Surrogate-model predictions

| Crystal | Space group | Case | Method | Remark | Result |
|---|---|---|---|---|---|
| sapphire (Al2O3) | - | Si replacing an Al atom next to substitutional Sr on the Al sublattice | ML-HSE06 | shallow levels aren't counted | E(0/-2) − E_VBM 7.34 eV |
| 4H-SiC | P63mc | Te at a site normally held by C immediately neighbouring substitutional F on the C site | estimated HSE06 | shallow levels aren't counted | thermodynamic charge transition level (0/-1) from the valence band 2.89 eV |